Estimates for ideal, clean interfaces

crystal  functional  ideal work of separation [J/m^2]
Pm-3m NbIr3(110) on Cmcm TiSi2(010)  ML-estimated r2SCAN+rVV10  5